# A fitted model's guesses (not first-principles results)

[ML-r²SCAN+D3] amorphous Si24Sb9Se35Te32 (remark: a learned potential made the glass): ΔE_form = -0.18 eV atom⁻¹
[ML-r²SCAN+rVV10] Ba-Ag-Au compound Ba₈Ag₃Au [#166], (112̄0) face: E_surf = 0.42 J/m²
[ML-GGA-PBEsol] yttrium rhodium silicide (YRh₃Si₂) [#191], (112̄0) face: E_surf = 2.11 J/m²
[ML-r²SCAN] CSi₃Ti₄ [#164], (101̄3) face: E_vac − EF = 3.97 eV
[ML-r²SCAN] NaMg(SO4)Al·2H2O [P21/m]: static relative permittivity = 7.1
[ML-r²SCAN] Pd-Pt-Zn compound Pd₄Pt₅Zn [#123], (001) face: O adsorption energy (r2SCAN) = 1.21 eV
[ML-r²SCAN] Sc-Ga-Mn compound Sc₇Ga₄Mn₁₂ [#12]: shear modulus = 59 GPa
[ML-r²SCAN] amorphous silicon boron scandium oxide (B/(Si+B+Sc) = 0.13, Sc/(Si+B+Sc) = 0.11) (remark: a learned potential made the glass): static relative permittivity εr = 4.53
[ML-r²SCAN] niobium carbide (Nb₅C₄) [#166]: plasma energy ħω_p = 3.64 eV
[ML-r²SCAN] Sc-Ni-Pt-Zn compound ScNiPtZn [#119]: heat of formation = -0.73 eV atom⁻¹
[ML-r²SCAN] magnesium nickel zinc nitride (Mg₂NiZnN) [#123]: plasma energy ħω_p = 4.84 eV
[ML-r²SCAN] Ge₃O₁₂Sc₂Si₃ [#230], neutral vacancy on the Ge sublattice, Ge-rich growth conditions: ΔEf = 1.08 eV
[ML-r²SCAN+rVV10] Pm-3m SrMnO3(100) on Pm-3m SrTiO3(100) (remark: this method failed a lab check): work per unit area to separate the interface into two free surfaces = 3.25 J/m²
[ML-r²SCAN with hybrid band edges] amorphous Si0.8Sr0.2O1.8 on InSb (remark: a learned potential made the glass; this method failed a lab check): electron injection barrier = 4.26 eV
[ML-r²SCAN] a-SiO₂/a-HfO₂ (oxide layer: 50% Ge + 50% Eu) (remark: a learned potential made the glass; this method failed a lab check; the HfO2 is largely crystalline): threshold voltage shift ΔVth = -0.262 V
[an ML model of the study of a defect (r²SCAN, against HSE06's band edges)] GeO₄Sr₂ [#33], Na at an interstitial site (remark: further charges may be stable): formation energy of the defect with the Fermi level at mid-gap, under growth conditions that favour it = 0.60 eV
[ML-r²SCAN+rVV10] Fm-3m NbN(100) on R-3m AgInO2(11-20) (remark: this method failed a lab check): work per unit area to separate the interface into two free surfaces = 1.98 J/m²
[ML-r²SCAN+rVV10] Na4Y11ScHf8O36 [R-3m]: predicted energy band gap = 3.87 eV
[an ML model of a learned potential] amorphous Ge26Ga11Sb6S57: ρ = 3.46 g/cm3
[ML-HSE] CdBeO3 [P1]: optical permittivity ε_opt = 3.29
[ML-r²SCAN+U+rVV10] Cl₂GdN [#12]: predicted energy band gap = 3.34 eV
[ML-HSE] calcium gallium selenide (CaGa₂Se₄) [#70], H-for-Ga substitution (remark: further charges may be stable): (+/0) donor level above the valence band = 1.26 eV
[ML-r²SCAN+rVV10 with HSE06 band edges] AgCu₂PS₄(110) contacted by Zr(101̄0) (remark: this method failed a lab check): n-SBH = 1.57 eV
[ML-HSE06 with spin–orbit coupling] junction between InAs and Hg₀.₀₆₂₅Zn₀.₉₃₇₅Se₀.₁₂₅Te₀.₈₇₅, (001) orientation, at the in-plane lattice constant of In₀.₅Al₀.₅As₀.₅₆₂₅P₀.₄₃₇₅ (remark: this method failed a lab check): ΔEc (Hg₀.₀₆₂₅Zn₀.₉₃₇₅Se₀.₁₂₅Te₀.₈₇₅ relative to InAs) = 1.32 eV